ML estimates for real and hypothetical materials.

- PdBe2 (P-62m): ML-DFT-r2SCAN shear modulus 67 GPa
- Zn2SeS (Cm): ML-DFT-r2SCAN electronic permittivity by r2SCAN 5.9
- Dy10S19 (P42/n): ML-DFT-r2SCAN shear modulus 52 GPa
- SrFeRhP2 (I-4m2), (110) surface: ML-DFT-r2SCAN work function 3.6 eV
- La2AgGa7 (P4mm): ML-DFT-r2SCAN bulk modulus 76 GPa
- NpI2Br (I-4m2): ML-r²SCAN+rVV10 hole mass 6 m_e
- non-crystalline Sn0.5Zn0.23Ta0.21Ga0.06O1.845: ML-DFT-r2SCAN (remark: a learned potential made the glass) static dielectric constant 16
- MoSi2N4 monolayer/Nb2CS2: ML-r²SCAN+rVV10 unrelaxed work of separation 0.3 J/m²
- MnPd4O8 (R-3m), Mn and Pd on each other's sites, charge: 0: ML-r²SCAN+U energy to exchange two nearby atoms 0.1 eV
- SrCa2Au6 (Immm), pair of Au_Ca and Ca_Au antisite defects, charge: 0: ML-DFT-r2SCAN energy to exchange two nearby atoms 1.8 eV
- RbCdInAs2 (Pnma): ML-HSE06+D3 estimated band gap 0.5 eV
- V5Rh3 (P-4m2), (110) surface: ML-DFT-r2SCAN surface energy 2.7 J/m2
- Tl3FeBr5 (Ibam): ML-r²SCAN+U+rVV10 shear modulus 8 GPa
- CoRh2TiO6 (R3), (01-12) surface: ML-DFT-r2SCAN ionization potential 4.9 eV
- non-crystalline As26Ga27S20Te27: ML-r²SCAN+D3 (remark: a learned potential made the glass) estimated gap without tail states 1.4 eV
- La3Y2Ir2 (C2/m), (110) surface: ML-DFT-r2SCAN surface energy 0.9 J/m2